Learned estimates of DFT results for real and hypothetical materials.

Compound; Symmetry; System; Method; Remark; Result
sodium hexafluorozirconate (Na2ZrF6); I-4m2; -; ML-hybrid DFT (HSE06); -; predicted band gap 8.8 eV
melt-quenched amorphous YSbTe (atomic ratio Y:Sb:Te = 19:55:26); -; -; ML-r2SCAN+rVV10; a learned potential made the glass; Young's modulus 35 GPa
CuZn(110) on Ti5Si3(10−10) (Mn5Si3 structure); -; -; ML-r2SCAN+rVV10; this method failed a lab check; work of separation 3.1 J/m²
Y2Mg2O5; P-3m1; -; ML-DFT (r2SCAN); -; energy of formation -3.3 eV per atom
Al2Ge2O5(OH)4; P1; -; ML-hybrid DFT (HSE06); -; electronic permittivity 2.6
Lu6Sc2Fe12Si6Rh(10-14) surface; R-3m; -; ML-DFT (r2SCAN); -; surface energy 1.9 J/m²
Ag3TaSe3O; R3m; N at the O position (N_O), at the allowed chemical potentials that minimize its formation energy; ML-r2SCAN+rVV10 with HSE06 band edges; further charges may be stable; formation energy with Fermi level in mid gap 1.9 eV
P42/mnm MoO2(001) on F-43m BN(100), fit 2; -; -; ML-r2SCAN+rVV10 with HSE06 band edges; this method failed a lab check; electron barrier 4.1 eV
Li4AlCd4In3P8; P-1; -; ML-r2SCAN+rVV10; -; mean lattice thermal conductivity with one isotope of each element at 300 K by the Boltzmann equation in r2SCAN 1.9 W/(m K)
NiMnTeO6; P4_2nm; -; ML-r2SCAN+U; without LO-TO splitting; top optical phonon 760 cm⁻¹
amorphous ErTaO4 on GaAs; -; -; ML-r2SCAN with hybrid band edges; "a learned potential made the glass; this method failed a lab check; 4f levels left out"; electron barrier 1.7 eV
Zn3Au on amorphous Al2O3 with 4.5 O/nm² between them; -; -; ML-DFT (r2SCAN); a learned potential made the glass; unrelaxed work of separation 2.8 J/m²
melt-quenched amorphous AsSbS (atomic ratio As:Sb:S = 12:22:66); -; -; ML-r2SCAN+D3; a learned potential made the glass; formation energy -0.1 eV/atom
AlB3Mo3WO15; P6_3; -; ML-r2SCAN+U; -; predicted band gap 1.7 eV
NiPt2Cu2; C2/m; (001) surface; ML-DFT (r2SCAN); -; work function 5.0 eV
Ti2TaMn2; Cmcm; -; ML-DFT (r2SCAN); -; shear modulus 81 GPa